## Sc<sub>6</sub>BTa<sub>5</sub> [C2/m, #12]
ML-r²SCAN results
estimated band gap: 0.00 eV